Neural-network predictions for real and hypothetical materials (not first-principles results):

crystal  symmetry  case  theory  remark  result
PdLa2S5  P21/c  Pd interstitial, Δμ at the growth limit of lowest defect ΔH_f  ML-r²SCAN+rVV10 with HSE06 band edges  further charges may be stable  defect formation energy E^f for a mid-gap Fermi level 0.85 eV
CuSe  R-3m  (0001) surface  ML-RPBE  -  NH2 adsorption energy (RPBE) 0.84 eV
Au5Rh3Sr2  Ibam  -  ML-r²SCAN  -  estimated energy gap 0.00 eV
ZnAg2Sr2O2S2  P1  -  ML-r²SCAN  without LO-TO splitting  ω_max(Γ) 537 cm-1